Approximate values from a learned model for real and hypothetical materials

With ML-DFT (r2SCAN), we obtain for Al4LaMn2Pt in P4/mmm, no. 123 an imaginary part of the interband dielectric function at 5 eV of 8.20. With ML-DFT (r2SCAN), we obtain for COs3Sc2Zr6 in R-3m, no. 166 an imaginary part of the interband dielectric function at 5 eV of 11.0.